Surrogate-model predictions

Task: estimate the surrogate r²SCAN+rVV10 result for Pbcn FeAl3Si2(001) on I4/mmm Ca4P2O(101) (remark: this method failed a lab check: work of separation).
Answer: ideal work of separation 1.5 J/m2

Task: estimate the surrogate r²SCAN+rVV10 result for TbMg(100) [Pm-3m] grown on ZnFe2O4(100) [Fd-3m] (remark: this method failed a lab check: work of separation).
Answer: ideal work of separation 4.5 J/m2

Q: What does surrogate r²SCAN+rVV10 give for Nb5N6(0001) [P63/mcm] grown on Ru(0001) [P63/mmc]?
A: The ideal work of separation is 2.5 J/m2.

Task: estimate the surrogate r²SCAN+rVV10 result for Pd3Sn(100) [Pm-3m] grown on Nb(111) [Im-3m].
Answer: ideal work of separation 4.4 J/m2

Q: What does surrogate r²SCAN+rVV10 give for P63/mmc Tm(0001) on Immm LiC(101) (remark: this method failed a lab check: work of separation)?
A: The ideal work of separation is 1.5 J/m2.

Q: What does surrogate r²SCAN+rVV10 give for Ba(110) on MoO2(−101) (tugarinovite structure) (remark: this method has passed no lab check, and failed one on pairs that react)?
A: The ideal work of separation is 2.2 J/m2.

Task: estimate the surrogate r²SCAN+rVV10 result for ScAl3(111) [Pm-3m] grown on VTc(100) [Pm-3m].
Answer: ideal work of separation 4.4 J/m2

Q: What does surrogate r²SCAN+rVV10 give for Zr(0001) on HfSi(111) (FeB type) (remark: this method has passed no lab check, and failed one on pairs that react)?
A: The ideal work of separation is 3.6 J/m2.

Task: estimate the surrogate r²SCAN+rVV10 result for CoSi2(110) [Fm-3m] grown on InTe(111) [Fm-3m].
Answer: ideal work of separation 1.6 J/m2

Task: estimate the surrogate r²SCAN+rVV10 result for NbSi2(0001) [P6222] grown on NbAs2(001) [C2/m].
Answer: ideal work of separation 3.2 J/m2

Q: What does surrogate r²SCAN+rVV10 give for Pt3Sn(111) on TaN-terminated TaN(11−21) (ε-TaN structure) (remark: this method has passed no lab check, and failed one on pairs that react)?
A: The ideal work of separation is 3 J/m2.

Q: What does surrogate r²SCAN+rVV10 give for YCu5(10-10) [P6/mmm] grown on MgCN2(01-12) [R-3m] (remark: this method failed a lab check: work of separation)?
A: The ideal work of separation is 1.1 J/m2.

Task: estimate the surrogate r²SCAN+rVV10 result for Pd(100) [Fm-3m] grown on ScVO4(101) [I41/amd] (remark: this method failed a lab check: work of separation).
Answer: ideal work of separation 1.2 J/m2

Q: What does surrogate r²SCAN+rVV10 give for PaIr3(110) [Pm-3m] grown on LaYO3(100) [Pnma] (remark: this method failed a lab check: work of separation)?
A: The ideal work of separation is 2.7 J/m2.

Task: estimate the surrogate r²SCAN+rVV10 result for Pd3S(001) [Cmcm] grown on Sr2NBr(0001) [R-3m] (remark: this method failed a lab check: work of separation).
Answer: ideal work of separation 0.5 J/m2

Q: What does surrogate r²SCAN+rVV10 give for P6/mmm TaB2(0001) on P6/mmm TiB2(10-11)?
A: The ideal work of separation is 5 J/m2.

Task: estimate the surrogate r²SCAN+rVV10 result for Cs2PbCl6(110) [Fm-3m] grown on CuI(110) [F-43m].
Answer: ideal work of separation 0.5 J/m2

Task: estimate the surrogate r²SCAN+rVV10 result for Ir(111) [Fm-3m] grown on Ge2Sb2Te5(0001) [P-3m1] (remark: this method failed a lab check: work of separation).
Answer: ideal work of separation 1.8 J/m2

Q: What does surrogate r²SCAN+rVV10 give for TiC(100) [Fm-3m] grown on RuSe2(100) [Pa-3] (remark: this method failed a lab check: work of separation)?
A: The ideal work of separation is 0.9 J/m2.

Q: What does surrogate r²SCAN+rVV10 give for BN(0001) [P63/mmc] grown on Sr4As2O(101) [I4/mmm]?
A: The ideal work of separation is 0.4 J/m2.

Task: estimate the surrogate r²SCAN+rVV10 result for Tm(10-11) [P63/mmc] grown on Ta2C(0001) [P-3m1].
Answer: ideal work of separation 3.5 J/m2

Q: What does surrogate r²SCAN+rVV10 give for KTbS2(0001) [R-3m] grown on InS(010) [Pnnm]?
A: The ideal work of separation is 0.3 J/m2.

Q: What does surrogate r²SCAN+rVV10 give for Pb(100) [Fm-3m] grown on HfGe2(010) [Cmcm]?
A: The ideal work of separation is 1.3 J/m2.

Q: What does surrogate r²SCAN+rVV10 give for LaPd3(100) [Pm-3m] grown on Hf3Te2(001) [I4/mmm]?
A: The ideal work of separation is 1.4 J/m2.